Surrogate-model predictions

{"compound": "Pb(111) on top of W-terminated W₂B(001) (CuAl2 structure)", "method": "ML-estimated r2SCAN+rVV10", "remark": "this method has passed no lab check, and failed one on pairs that react", "work of separation [J/m²]": 2.57}
{"compound": "P63mc CdSe(11-20) on P-3m1 CaI2(0001)", "method": "ML-estimated r2SCAN+rVV10", "work of separation [J/m²]": 0.16}
{"compound": "Ba₄As₂O(110) [I4/mmm]/CaMg₂As₂(0001) [P3̄m1] junction", "method": "ML-estimated r2SCAN+rVV10", "work of separation [J/m²]": 0.6}
{"compound": "Ga₂O₃(101̄1) [R3̄c]/MgTe(101̄0) [P6₃mc] junction", "method": "ML-estimated r2SCAN+rVV10", "work of separation [J/m²]": 1.27}
{"compound": "Pm-3m BaNbO3(100) on Pmn21 Te2SO7(010)", "method": "ML-estimated r2SCAN+rVV10", "remark": "this method failed a lab check: work of separation", "work of separation [J/m²]": 0.98}
{"compound": "R-3m Sb(0001) on R-3m TlSbTe2(0001)", "method": "ML-estimated r2SCAN+rVV10", "remark": "this method failed a lab check: work of separation", "work of separation [J/m²]": 0.38}
{"compound": "Pb(001) on MgF2(101) (rutile structure)", "method": "ML-estimated r2SCAN+rVV10", "remark": "this method failed a lab check: a work of adhesion's change between two substrates", "work of separation [J/m²]": 0.29}
{"compound": "GaN(0001)A [P6₃mc]/GaSe(0001) [P6̄m2] junction", "method": "ML-estimated r2SCAN+rVV10", "work of separation [J/m²]": 0.55}
{"compound": "Pnnm RuP2(010) on Cmcm CsCuO(110)", "method": "ML-estimated r2SCAN+rVV10", "work of separation [J/m²]": 0.48}
{"compound": "MgAg(110) [Pm3̄m]/NdGa₂(0001) [P6/mmm] junction", "method": "ML-estimated r2SCAN+rVV10", "work of separation [J/m²]": 1.89}
{"compound": "Fd-3m LaRh2(100) on Fm-3m Al(100)", "method": "ML-estimated r2SCAN+rVV10", "work of separation [J/m²]": 3.94}
{"compound": "Ag(111) [Fm3̄m]/TiO(001) [C2/m] junction", "method": "ML-estimated r2SCAN+rVV10", "work of separation [J/m²]": 1.79}
{"compound": "TiIr₃(110) [Pm3̄m]/YPt₂(110) [Fd3̄m] junction", "method": "ML-estimated r2SCAN+rVV10", "work of separation [J/m²]": 4.68}
{"compound": "Nb(110) on top of La₂SiO₅(1̄01) (X1 oxyorthosilicate structure)", "method": "ML-estimated r2SCAN+rVV10", "remark": "this method failed a lab check: a work of adhesion's change between two substrates", "work of separation [J/m²]": 1.42}
{"compound": "V₂B₃(010) [Cmcm]/SnO₂(110) [P4₂/mnm] junction", "method": "ML-estimated r2SCAN+rVV10", "remark": "this method failed a lab check: work of separation", "work of separation [J/m²]": 3.13}
{"compound": "Pm-3m PaIr3(111) on P6/mmm YCu5(0001)", "method": "ML-estimated r2SCAN+rVV10", "work of separation [J/m²]": 4.13}
{"compound": "Fm-3m PbSe(110) on F-43m TbNiSb(100)", "method": "ML-estimated r2SCAN+rVV10", "work of separation [J/m²]": 1.23}
{"compound": "Pt₅Se₄(001) [P2₁/c]/CuGaSe₂(110) [I4̄2d] junction", "method": "ML-estimated r2SCAN+rVV10", "remark": "this method failed a lab check: work of separation", "work of separation [J/m²]": 0.6}
{"compound": "TaGe₂(0001) [P6₂22]/Li₂CeP₂(0001) [P3̄m1] junction", "method": "ML-estimated r2SCAN+rVV10", "remark": "this method failed a lab check: work of separation", "work of separation [J/m²]": 1.12}
{"compound": "PtSn₂(110) [Fm3̄m]/Ag₂F(011̄1) [P3̄m1] junction", "method": "ML-estimated r2SCAN+rVV10", "work of separation [J/m²]": 1.2}
{"compound": "V₂GaC(0001) [P6₃/mmc]/Ta₂Si(112) [I4/mcm] junction", "method": "ML-estimated r2SCAN+rVV10", "work of separation [J/m²]": 5}
{"compound": "NbGa₃(001) [I4/mmm]/HfMo₂(111) [Fd3̄m] junction", "method": "ML-estimated r2SCAN+rVV10", "work of separation [J/m²]": 4.63}
{"compound": "NbN(101̄2) [P6̄m2]/ScPtSb(110) [F4̄3m] junction", "method": "ML-estimated r2SCAN+rVV10", "remark": "this method failed a lab check: work of separation", "work of separation [J/m²]": 2.69}
{"compound": "MgI₂(011̄1) [P3̄m1]/Cu₂HgGeS₄(110) [I4̄2m] junction", "method": "ML-estimated r2SCAN+rVV10", "work of separation [J/m²]": 0.29}
{"compound": "NbAu₂(112̄0) [P6/mmm]/BaNbO₃(100) [Pm3̄m] junction", "method": "ML-estimated r2SCAN+rVV10", "work of separation [J/m²]": 2.13}
{"compound": "InGaAs₂(001) [P4̄m2] [zincblende (100)]/BaTiO₃(100) [P4mm] junction", "method": "ML-estimated r2SCAN+rVV10", "work of separation [J/m²]": 1.27}
{"compound": "Ag(001) on top of MoC(101̄1) (tungsten carbide structure)", "method": "ML-estimated r2SCAN+rVV10", "remark": "this method has passed no lab check, and failed one on pairs that react", "work of separation [J/m²]": 2.35}
{"compound": "Pnnm CuSe2(010) on P-3m1 Ag2BaS2(0001)", "method": "ML-estimated r2SCAN+rVV10", "remark": "this method failed a lab check: work of separation", "work of separation [J/m²]": 0.56}
{"compound": "TaTe₂(201̄) [C2/m]/InSe(0001) [R3m] junction", "method": "ML-estimated r2SCAN+rVV10", "remark": "this method failed a lab check: work of separation", "work of separation [J/m²]": 0.26}
{"compound": "Ca₃WO₆(010) [P2₁/c]/Cu₃NbS₄(110) [P4̄3m] junction", "method": "ML-estimated r2SCAN+rVV10", "work of separation [J/m²]": 1.13}
{"compound": "Fd-3m LaRu2(100) on R-3m NaTmS2(10-14)", "method": "ML-estimated r2SCAN+rVV10", "remark": "this method failed a lab check: work of separation", "work of separation [J/m²]": 1.65}
{"compound": "RhTe(101̄0) [P6₃/mmc]/PrCd(100) [Pm3̄m] junction", "method": "ML-estimated r2SCAN+rVV10", "work of separation [J/m²]": 2.64}